Estimated by a model fitted to DFT

crystal; theory; work of separation W_sep [J/m^2]
R-3m Ba3Nb2O8(01-12) on Fm-3m ZrO2(110); estimated r2SCAN+rVV10; 1.05
TaB2(10-12)/NiSb(0001) stack; estimated r2SCAN+rVV10; 3.76